# Estimates from a network trained on simulations for materials that may not exist (not first-principles results)

According to ML-r2SCAN, a (010)-oriented NaCaBiWO6 surface (Pna2_1) has an ionization potential of 6.47 eV.

At the ML-r2SCAN+rVV10 level, a (001)-oriented Na3TaSe4 surface (P-42_1c) shows an ionization potential of 5.47 eV.

At the ML-r2SCAN level, the (001) surface of SeO2 (Pbca) shows an ionization potential of 7.00 eV.

At the ML-r2SCAN level, a (11-20)-oriented LiAgF2 surface (P3m1) shows an ionization potential of 6.28 eV.

According to ML-r2SCAN, a (010)-oriented TiSi2O6 surface (C2/c) has an ionization potential of 8.07 eV.

At the ML-r2SCAN level, a (01-1)-oriented AgCrF6 surface (P-1) shows an ionization potential of 8.59 eV.

At the ML-r2SCAN+U+rVV10 level, a (02-21)-oriented Ni(NO3)2 surface (R-3) shows an ionization potential of 7.56 eV.

According to ML-r2SCAN, a (011)-oriented MgGa2Se4 surface (Cccm) has an ionization potential of 6.40 eV.

According to ML-r2SCAN+rVV10, a (010)-oriented C13H15NO3 surface (Cc) has an ionization potential of 5.32 eV.

At the ML-r2SCAN+rVV10 level, the (110) surface of Zn3TeS2 (Cmc21) shows an ionization potential of 6.07 eV.

At the ML-r2SCAN+U level, a (010)-oriented MgV3O8 surface (Cm) shows an ionization potential of 5.91 eV.

According to ML-r2SCAN, the (210) surface of NaAg3TiSe4 (P-43m) has an ionization potential of 4.81 eV.

According to ML-r2SCAN, a (101)-oriented SrZnTi2O6 surface (Cmcm) has an ionization potential of 6.23 eV.

At the ML-r2SCAN level, a (001)-oriented Sr2GaTaO6 surface (Pc) shows an ionization potential of 4.95 eV.

According to ML-r2SCAN, a (010)-oriented LiMg2BO4 surface (Pc) has an ionization potential of 5.46 eV.

According to ML-r2SCAN, the (130) surface of CsCdI3 (Cmcm) has an ionization potential of 5.91 eV.

According to ML-r2SCAN, a (110)-oriented C6H11NO3S surface (C2) has an ionization potential of 5.80 eV.

According to ML-r2SCAN, a (001)-oriented LiSe6Br2 surface (P-1) has an ionization potential of 5.89 eV.

At the ML-r2SCAN+rVV10 level, a (001)-oriented Mn2TeBr2 surface (I-4m2) shows an ionization potential of 6.01 eV.

According to ML-r2SCAN+rVV10, a (111)-oriented CdS2 surface (Pa-3) has an ionization potential of 5.33 eV.

According to ML-r2SCAN, a (001)-oriented Ag2HgSnS4 surface (I-42m) has an ionization potential of 5.46 eV.

At the ML-r2SCAN level, a (10-11)-oriented RhAgTi2O6 surface (R-3c) shows an ionization potential of 5.55 eV.

At the ML-r2SCAN+rVV10 level, a (100)-oriented Hf2ZrO5S surface (P2_1/c) shows an ionization potential of 7.22 eV.

At the ML-r2SCAN+rVV10 level, a (110)-oriented Rb2PdTe2 surface (Immm) shows an ionization potential of 3.46 eV.

At the ML-r2SCAN level, the (20-1) surface of BeN2O6 (C2) shows an ionization potential of 8.18 eV.

At the ML-r2SCAN level, a (011)-oriented MgGaAlO4 surface (Imma) shows an ionization potential of 5.18 eV.

According to ML-r2SCAN, a (0001)-oriented Bi2Se2S surface (R-3m) has an ionization potential of 6.06 eV.

At the ML-r2SCAN level, a (11-20)-oriented As3ScS6 surface (R-3) shows an ionization potential of 5.90 eV.

At the ML-r2SCAN+rVV10 level, a (010)-oriented Cs2InPTe surface (Pbcm) shows an ionization potential of 2.93 eV.

According to ML-r2SCAN+rVV10, the (10-12) surface of NaScW2O8 (P-3m1) has an ionization potential of 7.86 eV.

At the ML-r2SCAN level, a (111)-oriented Cs2AgLuCl6 surface (Fm-3m) shows an ionization potential of 6.17 eV.

At the ML-r2SCAN+rVV10 level, a (10-10)-oriented MgS surface (P6_3mc) shows an ionization potential of 6.64 eV.